Machine-learning estimates, not calculations

Formula	Symmetry	System	Functional	Remark	Result
o-HfO2	Pca21	vacancy of Hf next to interstitial Fe	ML-HSE06	shallow levels aren't counted	E_C − ε(-2/-3) 2.15 eV
4H-SiC	P63mc	nearest-neighbor pair of antimony replacing a silicon atom and a S_C substitution	ML-HSE06	-	charge-neutral pair binding energy 0.65 eV
wurtzite GaN	-	B_Ga substitution paired with Cl substituting for N	estimated HSE06	-	binding energy with the Fermi level at the conduction band's bottom 1.26 eV
alpha-Al2O3	R-3c	nearest-neighbor pair of substitutional La on the Al sublattice and substitutional Be on the Al sublattice	estimated HSE06	-	binding energy (positive if they attract) (Fermi level at the conduction band's bottom) 0.38 eV
diamond cubic Si	Fd-3m	complex of a single Cr interstitial and a single S atom replacing Si at nearest-neighbour separation	estimated HSE06	-	binding energy (positive if they attract) (S_Si(0) + Cr_i(0) → S_Si–Cr_i(0)) 1.4 eV
2H-WSe2	-	1NN complex of one W atom in an interstitial position with an extra Ni atom between lattice sites	ML-HSE06	-	binding energy of the complex formed via Ni_i(0) + W_i(0) → Ni_i–W_i(0) 0.48 eV
β-Ga2O3	-	interstitially diffusing B with charge -1	ML-r2SCAN	-	migration enthalpy 1.68 eV
wurtzite BeO	-	Ca_Be-Ga_Be complex	ML-estimated HSE06	-	binding energy (positive if they attract) (Ca_Be(0) + Ga_Be(-3) → Ca_Be–Ga_Be(-3)) 0.61 eV
wurtzite AlN	P63mc	P_N substitution next to Zn substituting for Al	ML-HSE06	shallow levels aren't counted	energy of the +1/0 transition above the valence band top 1.29 eV
tungstenite (WS2)	P63/mmc	Ba_W-In_W pair	surrogate HSE06	-	pair binding energy at total charge 0 1.07 eV
monoclinic ZrO2	-	Na on Zr's site next to Sr on Zr's site	surrogate HSE06	shallow levels aren't counted	ε(-1/-3) above the valence band maximum 1.61 eV
zinc-blende ZnSe	F-43m	Se on Zn's site next to interstitial Mn	estimated HSE06	-	complex binding energy, Se_Zn(0) + Mn_i(0) → Se_Zn–Mn_i(0) 1.43 eV